Estimated by a model fitted to DFT

Q: What does estimated HSE06 give for interstitial Cu next to interstitial H in monoclinic HfO2 (remark: shallow levels aren't counted)?
A: The thermodynamic charge transition level (+2/0) from the valence band is 3.64 eV.

Q: What does ML-predicted HSE06 give for the nearest-neighbour pair of the V_O defect and the O monovacancy in baddeleyite (ZrO2) (remark: shallow levels aren't counted)?
A: The position of the 0/-1 level above the VBM is 4.79 eV.

Task: estimate the surrogate HSE06 result for one Ag atom in place of a host Si atom and the Si_C substitutional defect side by side in 4H-SiC (space group P63mc) (remark: shallow levels aren't counted).
Answer: ε(-1/-2) − E_V 2.26 eV

Task: estimate the estimated HSE06 result for the nearest-neighbour configuration of one C atom in an interstitial position and a single Pd atom replacing Si in silicon (remark: shallow levels aren't counted).
Answer: thermodynamic charge transition level (+1/0) from the valence band 0.18 eV